Estimates for ideal, clean interfaces

- tetragonal CoSn₂ (100)/orthorhombic Cu₂GeTe₃ (101): estimated r2SCAN+rVV10 work of separation 0.92 J/m²
- hexagonal Nb₃Te₄ (101̄0)/β-PbF₂ (111): estimated r2SCAN+rVV10 (remark: this method failed a lab check: work of separation) work of separation 0.84 J/m²
- hexagonal MnAs (101̄0)/tetragonal NbP (103): estimated r2SCAN+rVV10 work of separation 1.45 J/m²
- hexagonal MoC (112̄0)/tetragonal CuAl₂ (211): estimated r2SCAN+rVV10 work of separation 3.39 J/m²
- P4/mbm Nb3B2(100) on Immm LiC(101): estimated r2SCAN+rVV10 (remark: this method failed a lab check: work of separation) work of separation 1.69 J/m²
- tetragonal CrO₂ (100)/cubic RuAl (100): estimated r2SCAN+rVV10 work of separation 3.19 J/m²
- tetragonal NbAs (101)/monoclinic Co₂Al₉ (001): estimated r2SCAN+rVV10 work of separation 2.95 J/m²
- orthorhombic Pd₃S (001)/trigonal Hf₂N₂S (011̄1): estimated r2SCAN+rVV10 (remark: this method failed a lab check: work of separation) work of separation 1.6 J/m²
- trigonal SrMg₂As₂ (101̄1)/orthorhombic Ba₂ZnSb₂ (110): estimated r2SCAN+rVV10 work of separation 0.58 J/m²
- trigonal Ge₂Sb₂Te₅ (0001)/trigonal Ge₂As₂Te₅ (0001): estimated r2SCAN+rVV10 work of separation 0.34 J/m²
- interface between Pt (111) and C40-type VSi₂ (112̄1): estimated r2SCAN+rVV10 (remark: this method has passed no lab check, and failed one on pairs that react) work of separation 4.64 J/m²
- cubic HfW₂ (111)/hexagonal BeO (0001)B: estimated r2SCAN+rVV10 (remark: this method failed a lab check: work of separation) work of separation 3.03 J/m²
- fcc Al (100)/hexagonal NbAu₂ (101̄0): estimated r2SCAN+rVV10 work of separation 3.96 J/m²
- Cmcm Fe3Al2Si4(010) on R3m InSe(0001): estimated r2SCAN+rVV10 (remark: this method failed a lab check: work of separation) work of separation 1.09 J/m²
- L12 CuAu₃ (111)/orthorhombic Hf₃AlN (001): estimated r2SCAN+rVV10 work of separation 3.35 J/m²
- cubic CdSe (100)/cubic ZnS (100): estimated r2SCAN+rVV10 work of separation 0.85 J/m²